Within ML-r2SCAN+U, a (100) slab of CaMnHfO₅ (C2/c, no. 15) is found to have an ionization energy of 6.15 eV.

A (001) slab of GdInGaHO₅ (P-1, no. 2) was studied in ML-r²SCAN, where its surface energy equals 0.91 J/m².